crystal  space group  method  electronic permittivity
AgAuICl  Cc  ML-HSEsol  4.22